Estimates for ideal, clean interfaces

| compound | functional | remark | work of separation [J/m²] |
|---|---|---|---|
| Al$_3$Sc(111) on a RuO$_2$(110) (rutile type) substrate | ML-estimated r2SCAN+rVV10 | this method has passed no lab check, and failed one on pairs that react | 4.2 |
| Pbcn Rh$_2$O$_3$(001) covered by P2/c InTaO$_4$(110) | ML-estimated r2SCAN+rVV10 | - | 1.6 |
| P$\bar{4}$3m Cu$_3$TaS$_4$(100) covered by Pnma BaI$_2$(100) | ML-estimated r2SCAN+rVV10 | - | 0.5 |
| F$\bar{4}$3m SiC(111)B covered by Pnma CoB(001) | ML-estimated r2SCAN+rVV10 | this method failed a lab check: work of separation | 4.5 |